Compound, Space group, Case, Theory, Remark, Result
BaF2(110) covered by Pb(111), -, -, ML-r2SCAN+rVV10, this method failed a lab check, work of separation 0.3 J/m²
Cu7Pt21SiTc5, "P-1, triclinic", (010) slab, "ML-BEEF-vdW, on RPBE's structures", -, adsorption energy of O by BEEF-vdW 0.6 eV
Fe4HfTe4, "I-42m, tetragonal", -, ML-HSEsol, -, predicted band gap 0.9 eV
zinc blende-structured BN(110) covered by Be(0001), -, -, ML-r2SCAN+rVV10 with HSE06 band edges, -, electron barrier 3.0 eV
graphite/1L InSe contact, -, -, ML-r2SCAN+rVV10, -, unrelaxed work of separation 0.3 J/m²
In7Pt4Sc43Zn10, "Cccm, orthorhombic", -, ML-r²SCAN, -, energy of formation -0.5 eV per atom
Cl7STa3, "P3m1, trigonal", -, ML-r2SCAN and r2SCAN+rVV10, -, static permittivity 7
AgCr2GaO8, "P-3, trigonal", "neutral vacant oxygen site, O-rich limit", ML-HSE06, -, defect formation energy 3.2 eV